| Formula | Space group | Case | Theory | Remark | Result |
|---|---|---|---|---|---|
| Sn2S3 | P-31m | - | ML-DFT (r2SCAN) | - | ε∞ (r2SCAN) 8.2 |
| Cs2Rb2Sn5As12Pb5 | P-1 | - | ML-hybrid DFT (HSE06) | - | predicted band gap 0.95 eV |
| Hf2Ga3 deposited on H-terminated diamond(111) | - | - | ML-DFT (r2SCAN) | - | interfacial energy 0.63 J/m² |
| a-Sn21.6Zn10.4In3Hf2.2O62.7 | - | - | ML-r2SCAN+rVV10 | a learned potential made the glass | E_form -1.85 eV atom⁻¹ |
| Ru2MnIr | Fm-3m | (110) surface | ML-r2SCAN+rVV10 | - | work function Φ 4.76 eV |
| Br2 Se2 Sn1 | No. 12 | - | ML-r2SCAN+rVV10 | - | electron effective mass 0.53 mₑ |
| Cr5SnB3C2O | P-4m2 | (110) surface | ML-DFT (r2SCAN) | - | surface energy γ 1.58 J/m² |
| Fe1 Li1 Mn2 O4 | No. 40 | - | ML-r2SCAN+U | - | shear elastic modulus 35.7 GPa |